Machine-learning estimates (not calculations):

[ML-DFT-r2SCAN] VSbO₄(001) surface (No. 141): ionization potential = 6.23 eV